* tetragonal La2CaSbN (P4/mmm): ML-r²SCAN+rVV10 permittivity at 633 nm (ε2) 2.9
* tetragonal Ir5NbIn4 (P4/mmm): ML-DFT (r2SCAN) permittivity at 633 nm (ε2) 18.6
* hexagonal In3PtSc2 (P6_3/mmc): ML-DFT (r2SCAN) permittivity at 633 nm (ε2) 20.1
* monoclinic Cr4Si5 (C2): ML-DFT (r2SCAN) permittivity at 633 nm (ε2) 19.5
* monoclinic Sn2PtCu3 (P2/m): ML-DFT (r2SCAN) permittivity at 633 nm (ε2) 17.0
* orthorhombic MgScCu2 (Cmcm): ML-DFT (r2SCAN) permittivity at 633 nm (ε2) 10.2
* tetragonal In5ZnSr4 (P4/mmm): ML-DFT (r2SCAN) permittivity at 633 nm (ε2) 12.1
* VGa2 (P6222): ML-DFT (r2SCAN) permittivity at 633 nm (ε2) 23.4
* orthorhombic Si2PdPt (Pmn2_1): ML-DFT (r2SCAN) permittivity at 633 nm (ε2) 15.0
* Pd2Ag3Au (P-3m1): ML-DFT (r2SCAN) permittivity at 633 nm (ε2) 13.8
* orthorhombic Al4AuRhSr2 (Amm2): ML-DFT (r2SCAN) permittivity at 633 nm (ε2) 9.3
* rhombohedral ZnAuIrSr3Ca3 (R3m): ML-DFT (r2SCAN) permittivity at 633 nm (ε2) 9.8
* CeAuGe3 (I4mm): ML-DFT (r2SCAN) permittivity at 633 nm (ε2) 27.0
* tetragonal CuO8 (I4/mmm): ML-DFT (r2SCAN) permittivity at 633 nm (ε2) 2.1
* CaSr2Cd4 (Immm): ML-DFT (r2SCAN) permittivity at 633 nm (ε2) 8.6
* Sr2Co3AsSi4 (P-4m2): ML-DFT (r2SCAN) permittivity at 633 nm (ε2) 14.1
* Hf2TiGaIrRh3 (Cm): ML-DFT (r2SCAN) permittivity at 633 nm (ε2) 19.5
* tetragonal VMgPd2 (P4/mmm): ML-DFT (r2SCAN) permittivity at 633 nm (ε2) 22.3
* rhombohedral SbNb2C2 (R-3m): ML-DFT (r2SCAN) permittivity at 633 nm (ε2) 18.9
* tetragonal Zr3Al6As3Rh4 (P4/m): ML-DFT (r2SCAN) permittivity at 633 nm (ε2) 20.3
* La4MgSbSe2 (P1): ML-r²SCAN+rVV10 permittivity at 633 nm (ε2) 7.1
* tetragonal Rh2TcCa (P4/mmm): ML-DFT (r2SCAN) permittivity at 633 nm (ε2) 28.2
* CaPtAg (Imma): ML-DFT (r2SCAN) permittivity at 633 nm (ε2) 14.8
* tetragonal TaLa7As7Se23 (I4mm): ML-r²SCAN+rVV10 permittivity at 633 nm (ε2) 8.4
* La6P3SnSe2 (C2/m): ML-r²SCAN+rVV10 permittivity at 633 nm (ε2) 5.1
* cubic Rh3PtRu8Ag3Zn (Fm-3m): ML-DFT (r2SCAN) permittivity at 633 nm (ε2) 31.7
* triclinic Pt9YCe2 (P1): ML-DFT (r2SCAN) permittivity at 633 nm (ε2) 28.7
* Ta6Cr3Tc16Ni3Rh2 (P4/mmm): ML-DFT (r2SCAN) permittivity at 633 nm (ε2) 33.7
* orthorhombic Sr3Sn13Te2Ru2Pt4 (Pmmm): ML-DFT (r2SCAN) permittivity at 633 nm (ε2) 20.2
* Ru2SiIn (P4/mmm): ML-DFT (r2SCAN) permittivity at 633 nm (ε2) 11.0
* tetragonal AlAgPtIr (P4mm): ML-DFT (r2SCAN) permittivity at 633 nm (ε2) 19.4
* monoclinic MoTi2C2 (C2/c): ML-DFT (r2SCAN) permittivity at 633 nm (ε2) 18.8